Estimated by a model fitted to DFT

Within ML-r2SCAN+rVV10, tetragonal CoSn<sub>2</sub>(100) on a hexagonal CdS(10-10) substrate (remark: this method failed a lab check: work of separation) is found to have a work of separation of 0.7 J/m².

Within ML-r2SCAN+rVV10, CsCl-type TbZn(100) on a tetragonal CuAu(110) substrate is found to have a work of separation of 3.1 J/m².